Properties predicted by machine learning for real and hypothetical materials (not first-principles results):

Q: What does ML-r2SCAN+rVV10 give for CsLiZnS2 (I-4m2) (at 300 K)?
A: The lattice thermal conductivity without isotope scattering is 2.71 W/(m·K).

Q: What does ML-r2SCAN+rVV10 give for Ba5Ge6Sb20S4 (Pmn21)?
A: The κ$_{L}$ (avg., isotopically pure, 300 K, r2SCAN-BTE) is 0.86 W/(m·K).

Task: estimate the ML-r2SCAN+rVV10 result for triclinic CdIn$_{2}$Se$_{2}$S$_{2}$ (No. 1) (absolute temperature 300 K).
Answer: lattice thermal conductivity without isotope scattering 4.3 W/(m·K)

Task: estimate the ML-r2SCAN+U+rVV10 result for trigonal Li$_{16}$MnV$_{8}$Fe$_{7}$O$_{32}$ (No. 147) (absolute temperature 300 K).
Answer: lattice thermal conductivity without isotope scattering 7.3 W/(m·K)

Q: What does ML-r²SCAN give for Y2MoO6 (P2/c) (at 300 K)?
A: The lattice thermal conductivity without isotope scattering is 4.1 W/(m·K).

Q: What does ML-r²SCAN give for Zn3BN3 (P31c) (temperature: 300)?
A: The κ$_{L}$ (avg., isotopically pure, 300 K, r2SCAN-BTE) is 7.2 W/(m·K).

Task: estimate the ML-r²SCAN result for monoclinic ordered Na$_{0.5}$Rb$_{0.5}$CdAlTe$_{3}$ (No. 15) (temperature: 300).
Answer: κ$_{L}$ (avg., isotopically pure, 300 K, r2SCAN-BTE) 0.36 W/(m·K)

Task: estimate the ML-r2SCAN+rVV10 result for rhombohedral ordered Sn$_{0.25}$Si$_{0.75}$As (No. 160).
Answer: κ$_{L}$ (avg., isotopically pure, 300 K, r2SCAN-BTE) 22.6 W/(m·K)

Task: estimate the ML-r²SCAN result for cubic Ca$_{6}$TiO$_{8}$ (No. 225) (absolute temperature 300 K).
Answer: lattice thermal conductivity without isotope scattering 8.1 W/(m·K)

Task: estimate the ML-r2SCAN+U+rVV10 result for Sr3Mn15MoBr3Cl36 (P1) (at 300 K).
Answer: lattice thermal conductivity without isotope scattering 0.77 W/(m·K)

Task: estimate the ML-r²SCAN result for monoclinic SrCuAsSe$_{3}$ (No. 11) (absolute temperature 300 K).
Answer: lattice thermal conductivity without isotope scattering 0.92 W/(m·K)

Q: What does ML-r²SCAN give for orthorhombic CsNb$_{3}$O$_{7}$ (No. 62) (absolute temperature 300 K)?
A: The lattice thermal conductivity without isotope scattering is 2.54 W/(m·K).

Q: What does ML-r²SCAN give for tetragonal FeGa$_{3}$ (No. 136) (absolute temperature 300 K)?
A: The lattice thermal conductivity without isotope scattering is 6.5 W/(m·K).

Task: estimate the ML-r²SCAN result for cubic Ca$_{3}$MgS$_{4}$ (No. 215).
Answer: κ$_{L}$ (avg., isotopically pure, 300 K, r2SCAN-BTE) 8.7 W/(m·K)

Task: estimate the ML-r2SCAN+rVV10 result for monoclinic CdTeSbN (No. 9) (absolute temperature 300 K).
Answer: lattice thermal conductivity without isotope scattering 2.01 W/(m·K)

Q: What does ML-r²SCAN give for monoclinic CAsOF$_{7}$ (No. 8) (absolute temperature 300 K)?
A: The lattice thermal conductivity without isotope scattering is 0.75 W/(m·K).